Cd2Na2O12ScV3 (Cc), (010) face by ML-r²SCAN -> valence band maximum below the vacuum level 6.81 eV
Sc5As9P6S30 (P21), (001) surface by ML-r²SCAN+rVV10 -> valence band maximum below the vacuum level 6.27 eV
Ba2Se12Si3Sr4 (P4/mbm), (110) face by ML-r²SCAN -> valence band maximum below the vacuum level 4.63 eV
ZnSBr2 (C2), (001) surface by ML-r²SCAN -> valence band maximum below the vacuum level 6.61 eV
Ag2CdGeTeS3 (Pmn21), (010) surface by ML-r²SCAN -> valence band maximum below the vacuum level 5.41 eV
Se6TbTlZr2 (P-31m), (0001) face by ML-r²SCAN (remark: 4f levels left out) -> valence band maximum below the vacuum level 5.02 eV
O4Y2Zn (Fd-3m), (110) face by ML-r²SCAN -> valence band maximum below the vacuum level 4.75 eV
Nb2O9Sr4 (P-3c1), (0001) face by ML-r²SCAN -> valence band maximum below the vacuum level 3.01 eV
CuMgO6Ti2 (P-1), (111) face by ML-r²SCAN+U+rVV10 -> valence band maximum below the vacuum level 6.89 eV
F3GaZn (P6_3/mmc), (10-11) face by ML-r²SCAN -> valence band maximum below the vacuum level 6.03 eV
Ca2O8Sn3 (R-3m), (02-21) face by ML-r²SCAN -> valence band maximum below the vacuum level 6.19 eV
Cu3S2Se2Ta (F-43m), (100) face by ML-r²SCAN -> valence band maximum below the vacuum level 4.70 eV
Na2PbO2 (sodium plumbite) (P-1), (01-1) face by ML-r²SCAN+rVV10 -> valence band maximum below the vacuum level 4.23 eV
BI4Re (Cmc2_1), (100) face by ML-r²SCAN -> valence band maximum below the vacuum level 5.74 eV
BaLi2CaAl6As8 (Aea2), (100) surface by ML-r²SCAN -> valence band maximum below the vacuum level 4.01 eV
Li2MgF4 (Pbam), (010) surface by ML-r²SCAN+rVV10 -> valence band maximum below the vacuum level 8.74 eV
O5PbSiZr (P1), (102) face by ML-r²SCAN -> valence band maximum below the vacuum level 6.22 eV
AlGeO5Y (P2_1/c), (011) face by ML-r²SCAN -> valence band maximum below the vacuum level 6.68 eV
Ba2N3Ta (C2/c), (130) face by ML-r²SCAN -> valence band maximum below the vacuum level 2.44 eV
B4BeO7 (Pmn2_1), (010) face by ML-r²SCAN+rVV10 -> valence band maximum below the vacuum level 7.76 eV
NaPbB5O10 (P21/c), (100) surface by ML-r²SCAN -> valence band maximum below the vacuum level 6.85 eV
GeO4Ti (P-42_1m), (110) face by ML-r²SCAN -> valence band maximum below the vacuum level 8.00 eV
CuSbSe2 (P-3m1), (0001) face by ML-r²SCAN+rVV10 -> valence band maximum below the vacuum level 4.90 eV
AlBa3Sb3 (Cmce), (010) face by ML-r²SCAN -> valence band maximum below the vacuum level 3.07 eV